To the reader: each result here is what a machine-learned model estimates the named functional would give, not a calculation or measurement. Some random noise has been added.

Surrogate r2SCAN best-site segregation energy (interface minus semiconductor interior) for Si on a host lattice site at the Zr2Rh (relaxed from COD 1524522)/Ge(111) interface (remark: an idealized interface): about 0.03 eV.
As for interstitial Mn at the Ge(001) face beneath a layer of Tl (hcp) (remark: an idealized interface), the dopant segregation energy (positive if the dopant prefers the semiconductor interior to every interface site) with surrogate r2SCAN comes out at about -1.4 eV.
Note that the surrogate r2SCAN best-site segregation energy for the Sc interstitial at the boundary between SiGe(110) and a film of V3Ge (remark: an idealized interface) is -2.1 eV.
In the surrogate r2SCAN description of Sb substituting for Si at the junction of amorphous Y0.6B0.4O1.5 and Si(001) (remark: an idealized interface; a learned potential made the glass), the interface segregation energy is about -0.4 eV.
In surrogate r2SCAN, the interfacial segregation energy (energy at the preferred interface site, taking the semiconductor interior as zero) associated with an extra Ru atom between lattice sites at an interface site in the W/Si(110) stack (remark: an idealized interface) is about -1.7 eV.
